Estimates for ideal, clean interfaces

Task: estimate the ML-r2SCAN+rVV10 result for a SnTe(100) (Fm-3m)/PrOI(001) (P4/nmm) stack.
Answer: work of separation (WoS) 0.2 J/m^2